ML estimates for materials that may not exist

Within ML-PBEsol+U, CuPbTeO6 [C2/c] is found to have a highest polar longitudinal frequency of 671 cm-1.
Co7Ni8Si8 [F-43m] was studied in ML-r2SCAN meta-GGA, where its Young's modulus equals 215 GPa.